Estimated by a model fitted to DFT

Compound & Functional & Remark & Work of separation [J/m²] \\
\hline
fcc Au(111)/cubic CuI(111)A interface & surrogate r2SCAN+rVV10 & this method failed a lab check: work of separation & 0.86 \\
orthorhombic LaRh(010)/cubic HfN(100) interface & surrogate r2SCAN+rVV10 & - & 1.48 \\
tetragonal Sn(110)/tetragonal K$_2$MgH$_4$(001) interface & surrogate r2SCAN+rVV10 & this method failed a lab check: work of separation & 0.35 \\
Mo(110) deposited on Mo-terminated A15-structured Mo$_3$Si(001) & surrogate r2SCAN+rVV10 & this method has passed no lab check, and failed one on pairs that react & 4.53 \\
tetragonal FePt(001)/tetragonal Zr$_5$Te$_4$(110) interface & surrogate r2SCAN+rVV10 & - & 2.09 \\
fcc Rh(100)/zinc-blende BeTe(100) interface & surrogate r2SCAN+rVV10 & this method failed a lab check: work of separation & 2.61 \\
monoclinic Nb$_2$Se$_3$(10-1)/orthorhombic Sr$_2$Nb$_2$O$_7$(010) interface & surrogate r2SCAN+rVV10 & this method failed a lab check: work of separation & 0.35 \\
F-43m ErNiSb(110) on F-43m GaSb(100) & surrogate r2SCAN+rVV10 & - & 1.49 \\
scheelite CaWO$_4$(001)/columbite CaNb$_2$O$_6$(010) interface & surrogate r2SCAN+rVV10 & - & 1.67 \\
Im-3m Ta(100) on Pm-3m VIr3(100) & surrogate r2SCAN+rVV10 & - & 5.44 \\
R-3m PtCoO2(0001) on P4/nmm CuMnAs(100) & surrogate r2SCAN+rVV10 & - & 4.82 \\
tetragonal TiH$_2$(101)/rhombohedral NaHoS$_2$(10-14) interface & surrogate r2SCAN+rVV10 & this method failed a lab check: work of separation & 0.74 \\